% Li2TiS3: ML-estimated formation enthalpy = -1.6 eV/atom